| Formula | Symmetry | Case | Method | Remark | Result |
|---|---|---|---|---|---|
| Ca3Rh | Cmcm | - | ML-r2SCAN+rVV10 | - | E_form -0.3 eV per atom |
| DyZnAl | P63/mmc | - | ML-r2SCAN | - | E_form -0.5 eV per atom |
| Zn3Co2Sn5Bi10 | Pnma | - | ML-r2SCAN+rVV10 | - | E_form 0.1 eV per atom |
| ScSn2 on top of ZnO(000-1) | - | - | ML-r2SCAN | - | interface energy per unit area -3.3 J/m² |
| Pb2Se2S | Pmn21 | (110) surface | ML-r2SCAN | - | ionisation energy 4.9 eV |
| YPt4Ga2Al | R-3m | - | ML-r2SCAN, quasi-harmonic to first order | - | r2SCAN-calculated average linear thermal expansivity at T = 300 K 11 10⁻⁶/K |
| In0.1875Al0.75Ga0.0625P–Al0.875Ga0.125As0.875P0.125 heterointerface, strained to GaAs (110) | - | - | ML-HSE06+SOC | this method failed a lab check | conduction band discontinuity ΔE_c (positive if higher in Al0.875Ga0.125As0.875P0.125) 0.1 eV |
| Y3CuTe5 | Pbam | Cu/Y site exchange, charge: 0 | ML-r2SCAN+rVV10 | - | swap energy ΔE_swap for two nearby atoms 1.9 eV |